Estimates, from a fitted model

Columns: ML-estimated C12 [GPa]; ML-estimated room-temperature thermal conductivity [W/(m K)]
Sn3Lu: 56 27.7
IrCo4: 170 65
CuSc2O4: 170 7.1
SrMg(CS3)2: 30 1.46
Mn4Fe3: 80 12.4
IrNbV: 170 12.4
Ru2PrB2: 140 18.5
Si4Ni5: 130 18.3